Estimated by a model fitted to DFT

With ML-r2SCAN+rVV10, we obtain for Fm-3m HgPo(110) on P-3m1 Sb2Te(0001) a work of separation of 0.5 J/m².

With ML-r2SCAN+rVV10, we obtain for tetragonal Ta₂B(001) covered by cubic LaH₂(110) a work of separation of 1.75 J/m².

With ML-r2SCAN+rVV10, we obtain for tetragonal ZrS(001) covered by monoclinic Sr₂Ru₃O₁₀(101̄) a work of separation of 2.54 J/m².

With ML-r2SCAN+rVV10, we obtain for tetragonal Pr₂O₂Te(101) covered by hexagonal Sc₂O₂S(0001) a work of separation of 0.51 J/m².

Calculations on rhombohedral RbLuO₂(0001) covered by cubic Ba₂MgWO₆(110) with ML-r2SCAN+rVV10 yield a work of separation of 0.36 J/m².

Calculations on Fm-3m TaN(100) on Fm-3m LaBi(100) with ML-r2SCAN+rVV10 yield a work of separation of 1.22 J/m².

With ML-r2SCAN+rVV10, we obtain for tetragonal CuGaSe₂(103) covered by tetragonal CoPt(001) (remark: this method failed a lab check: work of separation) a work of separation of 2.68 J/m².

With ML-r2SCAN+rVV10, we obtain for Ru(0001) on GaN(11−20) (wurtzite structure) (remark: this method failed its lab check) a work of separation of 2.53 J/m².

With ML-r2SCAN+rVV10, we obtain for hexagonal Co(101̄0) covered by bcc Li(110) a work of separation of 2.35 J/m².

With ML-r2SCAN+rVV10, we obtain for cubic Rb₂Se(111) covered by hexagonal BN(0001) a work of separation of 0.21 J/m².

Calculations on the CoAl(110)/ruthenium diboride-structured RuB₂(110) interface with ML-r2SCAN+rVV10 (remark: this method has passed no lab check, and failed one on pairs that react) yield a work of separation of 4.17 J/m².

With ML-r2SCAN+rVV10, we obtain for tetragonal CdZnTe₂(100) [zincblende (110)] covered by hexagonal TiB₂(0001) (remark: this method failed a lab check: work of separation) a work of separation of 2.47 J/m².

Calculations on orthorhombic Co₂Si(100) covered by TiSi₂(010) [Cmcm] with ML-r2SCAN+rVV10 yield a work of separation of 5.65 J/m².

With ML-r2SCAN+rVV10, we obtain for Fm-3m SrF2(110) on P3121 BaZnO2(01-12) a work of separation of 0.99 J/m².

With ML-r2SCAN+rVV10, we obtain for the Pb(111)/C49-structured HfSi₂(111) interface (remark: this method has passed no lab check, and failed one on pairs that react) a work of separation of 1.19 J/m².

Calculations on hexagonal K₃Bi(101̄0) covered by hexagonal PtSb(101̄0) with ML-r2SCAN+rVV10 (remark: this method failed a lab check: work of separation) yield a work of separation of 0.75 J/m².

Calculations on triclinic CaGe₂O₅(010) covered by tetragonal NbPd₃(001) with ML-r2SCAN+rVV10 (remark: this method failed a lab check: work of separation) yield a work of separation of 2.29 J/m².

Calculations on Pm-3m NbRh3(100) on F-43m AlSb(100) with ML-r2SCAN+rVV10 (remark: this method failed a lab check: work of separation) yield a work of separation of 3.44 J/m².

Calculations on Fd-3m PrPt2(100) on Fm-3m Cu(100) with ML-r2SCAN+rVV10 yield a work of separation of 2.95 J/m².

Calculations on orthorhombic Ta₃N₅(110) covered by hexagonal NbB₂(112̄0) with ML-r2SCAN+rVV10 (remark: this method failed a lab check: work of separation) yield a work of separation of 2.64 J/m².

Calculations on hexagonal Y₅Ge₃(0001) covered by trigonal Ta₂C(0001) with ML-r2SCAN+rVV10 yield a work of separation of 3.38 J/m².

Calculations on tetragonal ZnSnP₂(100) covered by tetragonal ZnGeAs₂(100) with ML-r2SCAN+rVV10 yield a work of separation of 1.16 J/m².

With ML-r2SCAN+rVV10, we obtain for Pnma SrCaSn(001) on Pnma CaTiO3(010) a work of separation of 1.36 J/m².

Calculations on rhombohedral HgIn(112̄0) covered by cubic ZrN(100) with ML-r2SCAN+rVV10 yield a work of separation of 1.31 J/m².